None of the values below was calculated or measured; each is a machine-learned estimate of what the named method would yield. Some random noise has been added.

If you need the pair stabilization energy (energy saved by combining two neutral defects into a neutral complex) for the nearest-neighbour configuration of Br at a site normally held by C and the Fe_i defect in SiC (F-43m), ML-HSE06 gives about 0.84 eV.
The ML-HSE06 functional places the pair binding energy (energy of the isolated neutral defects minus that of the neutral pair) for a vacant N site in the first coordination shell of the Sb_N substitutional defect in wurtzite AlN at about 1.3 eV.
The ML-HSE06 result for the pair dissociation energy (energy needed to split the neutral pair into isolated neutral defects) of a single Hf interstitial as a nearest neighbour of the Te_O substitutional defect in HfO2 (P21/c) is about 0.2 eV.
Method: ML-HSE06; property: pair binding strength (energy by which the neutral pair lies below its separate neutral constituents); structure: Na on the N sublattice adjacent to the Ru interstitial in Si2N2O (Cmc21); value: 6.7 eV.
This section concerns S on the O sublattice immediately neighbouring Br substituting for O in θ-Al2O3, whose neutral-pair binding energy (positive when the pair is more stable than its separate neutral parts) in ML-HSE06 is about -1.5 eV.
For a single Te atom replacing O paired with the P_O substitutional defect at nearest-neighbour distance in rutile TiO2, the ML-HSE06 neutral-pair binding energy is 0.2 eV.
Within the ML-HSE06 approximation, the binding energy (energy released when two neutral defects form a neutral pair) for the Sn_Cu substitutional defect directly beside substitutional H on the O site in cuprite Cu2O takes the value 1.5 eV.
ML-HSE06 predicts the neutral complex binding energy for ZnTe (F-43m) with the As_Zn substitutional defect sitting right next to Re at a site normally held by Zn to be about 1.0 eV.
Checked the ML-HSE06 complex binding energy (sum of the two neutral formation energies minus that of the neutral pair) for the first-neighbour pair formed by the Pd_Ce substitutional defect and a vacancy on the O sublattice in fluorite CeO2 and got 0.66 eV.
Checked the ML-HSE06 defect-defect binding energy for the nearest-neighbour configuration of an interstitial S atom and an interstitial Nb atom in rutile GeO2 (remark: all defects neutral) and got 2.97 eV.
Note that the ML-HSE06 pair binding energy (energy of the isolated neutral defects minus that of the neutral pair) for a defect pair in monolayer WS2 with Ru at a site normally held by W next to Sb substituting for W is 1.2 eV.
If you need the binding energy (cost of moving the two defects far apart, all species neutral) for N substituting for S adjacent to an added Zn atom on top of the layer in monolayer MoS2, ML-HSE06 gives about 2.85 eV.
ML-HSE06 predicts the neutral binding energy (referenced to the two isolated neutral defects, positive if pairing is favoured) for the Cl_N substitutional defect immediately neighbouring the B interstitial in wurtzite GaN to be 0.18 eV.
